Estimates, from a fitted model

Columns: ML-estimated highest phonon frequency [cm⁻¹]; ML-estimated characteristic Debye temperature [K]
Eu4Sb2SO2 390 208
perovskite GdCoO3 668 465
Cs3Au2Br9 249 106
TaH3O8 2236 282
Sr2AlZnO4F 792 468
V2Co2PbO8F2 922 369
RbIn(NH2)4 3342 319
Te5Sb2 [C2/c] 183 150